Estimates from a network trained on simulations for real and hypothetical materials (not calculations).

BaLaAgSe3 (space group P21/m) | ML-r2SCAN+rVV10 | electron band mass: 0.56 m₀
KAcTe2 (space group R-3m, rhombohedral) | ML-r2SCAN+rVV10 | electron band mass: 0.49 m₀